Machine-learning estimates, not calculations

ML-estimated r2SCAN+rVV10 gives orthorhombic V₂C(010) grown on CuAu-type NbIr(101) a work of separation W_sep of 5.18 J/m^2.

ML-estimated r2SCAN+rVV10 gives R-3m Y2C(10-14) on Im-3m Li(110) a work of separation W_sep of 1.07 J/m^2.

ML-estimated r2SCAN+rVV10 gives orthorhombic Nb₂C(201) grown on hexagonal Re(10-10) a work of separation W_sep of 4.52 J/m^2.

ML-estimated r2SCAN+rVV10 predicts that full-Heusler Co₂FeAl(111) grown on tetragonal Fe₂B(101) has a work of separation W_sep of 3.98 J/m^2.

ML-estimated r2SCAN+rVV10 predicts that MoSi2-type OsAl₂(001) grown on hexagonal MoTe₂(0001) has a work of separation W_sep of 0.94 J/m^2.

ML-estimated r2SCAN+rVV10 gives CsCl-type HoMg(110) grown on cubic FeRh(110) a work of separation W_sep of 3.09 J/m^2.

ML-estimated r2SCAN+rVV10 predicts that hexagonal TaSi₂(10-10) grown on hexagonal Ru(10-11) has a work of separation W_sep of 5.02 J/m^2.

ML-estimated r2SCAN+rVV10 gives hexagonal BaAg₅(0001) grown on cubic PbS(100) (remark: this method failed a lab check: work of separation) a work of separation W_sep of 1.05 J/m^2.